- Ca2Al7Zn4 [C2/c]: ML-r²SCAN interband ε2 (3 eV) 17
- CoO5RaY2 [Imm2, No. 44]: ML-r2SCAN+U largest atomic moment 2.5 μB
- Co2Ga2Zn [I4/mmm, No. 139]: ML-r²SCAN resistivity times mean free path 23 ×10⁻¹⁶ Ω m²
- Ag6Au9La5Sn15 [Pmmn, No. 59]: ML-r²SCAN bulk over shear modulus 2.8